{"compound": "monoclinic Lu2Ge2O7", "space_group": "C2/m", "method": "ML-r2SCAN", "ε_elec from r2SCAN": 3.36}
{"compound": "rhombohedral CoMnScSbO6", "space_group": "R3", "method": "ML-r2SCANh", "high-frequency dielectric constant": 4.51}
{"compound": "tetragonal MgHgZn2Se4", "space_group": "I-42m", "method": "ML-HSEsol", "high-frequency dielectric constant": 6.16}
{"compound": "trigonal Ba3NpHf2O9", "space_group": "P-3m1", "method": "ML-r2SCAN", "high-frequency dielectric constant": 4.48}